The ML-estimated volume per atom of AlZn2AgTe4 [I-42m] is roughly 28.6 Å^3.